CoFeO$_{3}$(010) surface (P1, triclinic), from the bulk band edges
functional: ML-r2SCAN+U
ionization potential: 6.36 eV

Cd2MoFeO6 (601) surface (C2/m), from the bulk band edges
functional: ML-hybrid DFT (HSE06)
ionization potential: 5.63 eV